Estimated by a model fitted to DFT

According to ML-predicted r2SCAN+rVV10, Fm-3m Ca(111) on Pm-3m LaB6(111) has a work of interfacial separation of 1.61 J/m². According to ML-predicted r2SCAN+rVV10, trigonal Ti6O(0001) grown on cubic TiN(100) has a work of interfacial separation of 3.11 J/m².